Approximate values from a learned model for real and hypothetical materials:

- monoclinic Li2BaBr4 in C2/m, (40-1) facet: ML-r²SCAN+rVV10 surface energy γ 0.24 J/m^2
- rhombohedral Mn6CdSnBr16 in R-3m: ML-r²SCAN+rVV10 enthalpy of formation -1.12 eV per atom
- tetragonal Hf2ON2 in I4/mmm, nitrogen vacancy (V_N): ML-r²SCAN with HSE06 band edges (remark: further charges may be stable) (0/1+) donor level above the valence band 2.96 eV
- film of rubidium chloride (100) (Fm-3m) on strontium carbonate (100) (Pnma): ML-r²SCAN+rVV10 with HSE06 band edges valence band discontinuity ΔE_v (positive if higher in RbCl) -0.52 eV
- hexagonal CsYSe2 in P6_3/mmc: ML-HSE06 high-frequency dielectric constant 4.91
- Rb2Ag2ThTe4 in C2/m: ML-r²SCAN+rVV10 hole effective mass 0.67 m_e
- β-Ga0.75Al1.25O3/β-Ga1.25Al0.75O3 heterostructure, coherently strained to (001)-oriented β-Al1.5Ga0.5O3: an ML model of a dielectric-dependent hybrid + spin-orbit coupling (remark: this method failed a lab check) conduction band discontinuity ΔE_c (positive if higher in β-Al0.75Ga1.25O3) -0.53 eV
- N-doped Al at 900 K: ML-r2SCAN Gibbs energy of GB segregation -0.31 eV